Machine-learning estimates, not calculations

surrogate HSE06 run on 4H-SiC in P63mc, complex of Ga in place of one Si atom and Mg replacing a C atom (remark: shallow levels aren't counted) finished: transition level above valence band (+1/0) = 1.15 eV
ML-HSE06 run on α-Al2O3, nearest-neighbour configuration of the Al interstitial and Y substituting for Al finished: binding energy (positive if they attract) (Y_Al(0) + Al_i(+2) → Y_Al–Al_i(+2)) = 0.51 eV